| Crystal | Space group | Functional | ε″ (interband, 0.75 eV) |
|---|---|---|---|
| SrYAg2 | P4/mmm | ML-r2SCAN | 32.1 |
| Ba₂CuAg₆Sn | C2/m, monoclinic | ML-r2SCAN | 45.6 |
| CaCoRhGe | P4/nmm, tetragonal | ML-r2SCAN | 32.9 |
| NiTi₄S₈ | F4̄3m, cubic | ML-r2SCAN | 17.7 |
| Rh6PbSb | Fm-3m | ML-r2SCAN | 38.9 |
| Yb5Ag3 | I4/mcm | ML-r2SCAN | 64 |
| Ta₆MnBiSe₃ | R3̄m, rhombohedral | ML-r2SCAN+rVV10 | 33.4 |
| Al₃Co₄Cu₉Ag₆Rh₂ | P4̄m2, tetragonal | ML-r2SCAN | 54 |
| BaAl₂Sb₂ | R3̄m, rhombohedral | ML-r2SCAN+rVV10 | 0.407 |
| SrCo6Zn | R-3m | ML-r2SCAN | 47.3 |
| Y5In3SiIr3 | P63/mmc | ML-r2SCAN | 42.7 |
| La3Au7As4 | C2/m | ML-r2SCAN | 23.5 |